Machine-learning estimates, not calculations

Calculations on the Sr<sub>2</sub>Nb<sub>2</sub>O<sub>7</sub>(010)/CsCl(110) interface with estimated r²SCAN+rVV10 yield a work of separation of 0.74 J/m². With estimated r²SCAN+rVV10, we obtain for the ZrNi<sub>3</sub>(10-10)/RbSmS<sub>2</sub>(0001) interface (remark: this method failed a lab check: work of separation) a work of separation of 0.42 J/m². With estimated r²SCAN+rVV10, we obtain for Fm-3m CaO(100) on P4/nmm CaHBr(001) a work of separation of 0.26 J/m². Calculations on the Ga(010)/BaSO<sub>4</sub>(100) interface with estimated r²SCAN+rVV10 (remark: this method failed a lab check: a work of adhesion's change between two substrates) yield a work of separation of 0.57 J/m². With estimated r²SCAN+rVV10, we obtain for the Ti(0001)/Pd<sub>16</sub>S<sub>7</sub>(110) interface a work of separation of 4.63 J/m². With estimated r²SCAN+rVV10, we obtain for the TiSi(001)/AuSn(0001) interface a work of separation of 2.55 J/m². Calculations on Pm-3n V3Si(111) on R-3m Sr2NI(0001) with estimated r²SCAN+rVV10 (remark: this method failed a lab check: work of separation) yield a work of separation of 0.78 J/m². With estimated r²SCAN+rVV10, we obtain for the Rh<sub>2</sub>P(100)/CoAl<sub>2</sub>O<sub>4</sub>(100) interface (remark: this method failed a lab check: work of separation) a work of separation of 2.15 J/m². Calculations on Fm-3m Ir(111) on P-31m Ta2N(0001) with estimated r²SCAN+rVV10 yield a work of separation of 6.64 J/m². Calculations on the ZrH<sub>2</sub>(112)/t-ZrO<sub>2</sub>(001) interface with estimated r²SCAN+rVV10 (remark: this method failed a lab check: work of separation) yield a work of separation of 1.6 J/m². With estimated r²SCAN+rVV10, we obtain for the Pd(001)/4H-structured SiC(10−10) interface (remark: this method failed its lab check) a work of separation of 3.53 J/m². With estimated r²SCAN+rVV10, we obtain for the TiC(100)/TlF<sub>3</sub>(010) interface (remark: this method failed a lab check: work of separation) a work of separation of 2.51 J/m². Calculations on the Pd(100)/Ti<sub>3</sub>Al(0001) interface with estimated r²SCAN+rVV10 yield a work of separation of 5.35 J/m². Calculations on the Co<sub>2</sub>MnGa(100)/Cu<sub>2</sub>CdSnTe<sub>4</sub>(001) interface with estimated r²SCAN+rVV10 (remark: this method failed a lab check: work of separation) yield a work of separation of 2.07 J/m². With estimated r²SCAN+rVV10, we obtain for the CaMg<sub>2</sub>Bi<sub>2</sub>(0001)/Tm<sub>2</sub>O<sub>2</sub>S(0001) interface a work of separation of 1.01 J/m². With estimated r²SCAN+rVV10, we obtain for the Ru(10-10)/orthorhombic CsPbBr<sub>3</sub>(010) interface (remark: this method failed a lab check: work of separation) a work of separation of 1.38 J/m². Calculations on the Al(111)/Ti(10-11) interface with estimated r²SCAN+rVV10 yield a work of separation of 3.5 J/m². With estimated r²SCAN+rVV10, we obtain for P-3m1 Ta2C(0001) on P3121 IrGe4(0001) a work of separation of 4.25 J/m². With estimated r²SCAN+rVV10, we obtain for the Pd<sub>16</sub>S<sub>7</sub>(110)/VTc(110) interface a work of separation of 3.8 J/m². Calculations on Pm-3m Cu3Au(100) on Pna21 BiInO3(110) with estimated r²SCAN+rVV10 (remark: this method failed a lab check: work of separation) yield a work of separation of 1.01 J/m². With estimated r²SCAN+rVV10, we obtain for the Co<sub>2</sub>FeAl(110)/Cu<sub>3</sub>TaTe<sub>4</sub>(100) interface (remark: this method failed a lab check: work of separation) a work of separation of 1.16 J/m². With estimated r²SCAN+rVV10, we obtain for the YbPd(111)/ScB<sub>2</sub>(0001) interface a work of separation of 4.06 J/m². Calculations on Pm-3m Sc3InN(100) on Pm-3m TiIr3(100) with estimated r²SCAN+rVV10 yield a work of separation of 4.68 J/m². With estimated r²SCAN+rVV10, we obtain for the Ti<sub>5</sub>Si<sub>3</sub>(10-11)/MgB<sub>2</sub>(10-11) interface a work of separation of 3.21 J/m².